Properties predicted by machine learning for known or invented materials (not first-principles results)

the Zn₀.₅Cd₀.₃₇₅Mg₀.₁₂₅S/Al₀.₇₅Ga₀.₂₅As₀.₅P₀.₅ interface on GaAs(110) was studied in ML-HSE06 with spin–orbit coupling (remark: this method failed a lab check), where its barrier height for holes going from Zn₀.₅Cd₀.₃₇₅Mg₀.₁₂₅S to Al₀.₇₅Ga₀.₂₅As₀.₅P₀.₅ equals -1.18 eV. monoclinic GeCr₂O₈ (C2/m) was studied in ML-r²SCAN and r²SCAN+rVV10, where its total (electronic + ionic) dielectric constant equals 9.5. Within ML-r²SCAN with HSE06's shift, a-Ge₁₅Si₂₁Te₁₄S₅₀ (at.%) (remark: a learned potential made the glass; this method failed a lab check) is found to have a predicted Tauc-plot optical bandgap of 1.59 eV. Within ML-r²SCAN+rVV10, Sb₂Te₃ monolayer contacted by Ni(100) is found to have a work per unit area to rigidly separate the interface of 2.68 J m⁻². Within ML-r²SCAN with HSE06 band edges, Cl at the O position (ClO) in triclinic Ta₂Li₈O₉ (P1̄) (remark: further charges may be stable) is found to have a charge-state transition level (1+/0) referenced to the VBM of 4.67 eV. Within ML-r²SCAN+D3, a-Fe₂₀Si₁₃As₁₄Se₅₃ (at.%) (remark: a learned potential made the glass) is found to have a formation energy per atom of -0.42 eV per atom. Within ML-HSE06, SnVS2 (P-6m2) is found to have a predicted band gap of 0.00 eV. Mo in dilute solid solution in cubic Cr (Im3̄m) was studied in ML-r2SCAN, where its heat of solution with respect to the pure elemental solute equals 0.59 eV. the (0001) hexagonal AlTi₂C surface (P6₃/mmc) was studied in ML-r2SCAN, where its CH₃ adsorption energy (r2SCAN) equals -0.83 eV. the (110) triclinic Sb₆TeS₉O₂ surface (P1̄) was studied in ML-r²SCAN+rVV10, where its surface energy σ equals 0.27 J m⁻². Within ML-r²SCAN+rVV10, amorphous Hf89Al11 oxynitride with 66% N (remark: a learned potential made the glass) is found to have a formation energy per atom of -2.34 eV per atom. Ti3Cu4 on ZnO(000-1) was studied in ML-r2SCAN, where its interfacial energy γ equals -3.02 J m⁻².